Output of a DFT surrogate (not first-principles results)

Calculations on the point defect Ca_Na in monoclinic NaCaSnO3(OH) [#4] (under the most favorable growth conditions for the defect) with ML-r2SCAN with HSE06 band edges (remark: further charges may be stable) yield a defect formation energy at the valence band maximum (q = +1) of -2.35 eV.